Surrogate-model predictions

SiC (space group P63mc), Nb_i migration, 4H, q=+3; ML-predicted DFT-r2SCAN; migration barrier 2.66 eV
monoclinic HfO2 (space group P21/c), Y on Hf's site next to interstitial O; ML-estimated DFT-HSE06; binding energy Eb (energy released on pairing) for Y_Hf^{-1} + O_i^{+2} -> (Y_Hf-O_i)^{+1} 0.94 eV
alpha-Al2O3 (space group R-3c), pair made of Zn incorporated on the Al sublattice and Be incorporated on the Al sublattice; surrogate DFT-HSE06 (remark: shallow levels aren't counted); charge-state transition level (0/+1) referenced to the VBM 0.76 eV